Learned estimates of DFT results (not first-principles results):

ML-HSE06 run on TaI2Cl2 (No. 71), O_{Cl} defect (remark: further charges may be stable) finished: ε(0/-1) − Ev = 1.14 eV
ML-HSE06 run on LaCuTh2N4 (lanthanum copper thorium nitride) (No. 119), Sc_{Th} defect (remark: further charges may be stable) finished: ε(0/-1) − Ev = 0.04 eV
ML-DD-RSH-CAM run on LuSeO3F (No. 11), H_{i} defect (remark: further charges may be stable) finished: ε(0/-1) − Ev = 4.81 eV
ML-HSE06 run on SiSeTe (No. 14), Al_{Si} defect (remark: further charges may be stable) finished: ε(0/-1) − Ev = 0.48 eV
ML-r2SCAN with HSE06 band edges run on ordered BeSiAs1.5P0.5 (No. 5), Cu_{Be} defect (remark: further charges may be stable) finished: ε(0/-1) − Ev = 0.34 eV
ML-HSE06 run on Cd3SeS2 (No. 43), S_{Cd} defect (remark: further charges may be stable) finished: ε(0/-1) − Ev = 1.57 eV
ML-DD-RSH-CAM run on Y2O3 (yttrium oxide) (No. 206), N_{O} defect (remark: further charges may be stable) finished: ε(0/-1) − Ev = 3.66 eV
ML-HSE06 run on GaSb (gallium antimonide) (No. 216), La_{Ga} defect (remark: further charges may be stable) finished: ε(0/-1) − Ev = 0.99 eV
ML-HSE06 run on CaCu2O4 (calcium copper oxide) (No. 88), Br_{O} defect (remark: further charges may be stable) finished: ε(0/-1) − Ev = 2.11 eV
ML-DD-RSH-CAM run on MgAl2HfN4 (magnesium aluminum hafnium nitride) (No. 7), Mg_{Al} defect (remark: further charges may be stable) finished: ε(0/-1) − Ev = 1.17 eV
ML-r2SCAN with HSE06 band edges run on CuHg2InS4 (copper mercury indium sulfide) (No. 31), Se_{S} defect (remark: further charges may be stable) finished: ε(0/-1) − Ev = 1.15 eV
ML-r2SCAN with HSE06 band edges run on La2N3H3 (No. 70), N_{H} defect (remark: further charges may be stable) finished: ε(0/-1) − Ev = 2.10 eV
ML-r2SCAN+rVV10 with HSE06 band edges run on ordered Mg0.25Cd0.25Zn0.5Te (No. 121), N_{Te} defect (remark: further charges may be stable) finished: ε(0/-1) − Ev = 0.09 eV
ML-r2SCAN with HSE06 band edges run on Ga2Al6CaAs5N3 (No. 2), As_{i} defect (remark: further charges may be stable) finished: ε(0/-1) − Ev = 0.61 eV
ML-r2SCAN+rVV10 with HSE06 band edges run on CdAg2GeSe4 (No. 121), Al_{Ge} defect (remark: further charges may be stable) finished: ε(0/-1) − Ev = 0.05 eV
ML-HSE06 run on Al2SiSe (No. 122), Si_{Al} defect (remark: further charges may be stable) finished: ε(0/-1) − Ev = 1.74 eV
ML-DD-RSH-CAM run on Al4HgSb4Te (No. 160), V_{Sb} defect (remark: further charges may be stable) finished: ε(0/-1) − Ev = 0.69 eV
ML-r2SCAN with HSE06 band edges run on La2TiS5 (lanthanum titanium sulfide) (No. 62), P_{S} defect (remark: further charges may be stable) finished: ε(0/-1) − Ev = 0.50 eV
ML-r2SCAN+rVV10 with HSE06 band edges run on K3VSe4 (potassium vanadium selenide) (No. 62), Ni_{V} defect (remark: further charges may be stable) finished: ε(0/-1) − Ev = 1.27 eV
ML-DD-RSH-CAM run on Ca3Cu2Ge3O12 (Ia-3d), N on O's site (remark: further charges may be stable) finished: ε(0/-1) − Ev = 3.31 eV
ML-HSE06 run on AgMg2InP4 (silver magnesium indium phosphide) (No. 121), C_{P} defect (remark: further charges may be stable) finished: ε(0/-1) − Ev = 0.35 eV
ML-r2SCAN with HSE06 band edges run on Hf3SiO8 (No. 121), vanadium at the Hf position (remark: further charges may be stable) finished: ε(0/-1) − Ev = 2.94 eV
ML-r2SCAN+rVV10 with HSE06 band edges run on BaB2O4 (No. 9), K_{Ba} defect (remark: further charges may be stable) finished: ε(0/-1) − Ev = 1.61 eV
ML-r2SCAN with HSE06 band edges run on Ba2MgO3 (P-3m1), Ca on Ba's site (remark: further charges may be stable) finished: ε(0/-1) − Ev = 3.75 eV
ML-HSE06 run on Mg2Ti3O8 (P63mc), Al on Ti's site (remark: further charges may be stable) finished: ε(0/-1) − Ev = 1.09 eV
ML-r2SCAN+rVV10 with HSE06 band edges run on Li3Al2As3 (P21/m), As vacancy (remark: further charges may be stable) finished: ε(0/-1) − Ev = 1.35 eV
ML-HSE06 run on TbTiVN4 (P212121), N on V's site (remark: further charges may be stable; 4f levels left out) finished: ε(0/-1) − Ev = 1.79 eV
ML-r2SCAN with HSE06 band edges run on ordered Ge0.5Si0.5SbAs (No. 55), Al_{Ge} defect (remark: further charges may be stable) finished: ε(0/-1) − Ev = 0.06 eV
ML-r2SCAN with HSE06 band edges run on SnCdSi2O7 (No. 5), V_{Si} defect (remark: further charges may be stable) finished: ε(0/-1) − Ev = 2.56 eV
ML-DD-RSH-CAM run on Tl2TeO3 (No. 59), Tl_{Te} defect (remark: further charges may be stable) finished: ε(0/-1) − Ev = 1.65 eV
ML-HSE06 run on Ra9Te2SeS6 (No. 1), vanadium at the Ra position (remark: further charges may be stable) finished: ε(0/-1) − Ev = 2.70 eV
ML-HSE06 run on AgInO2 (R-3m), Ag on In's site (remark: further charges may be stable) finished: ε(0/-1) − Ev = 1.03 eV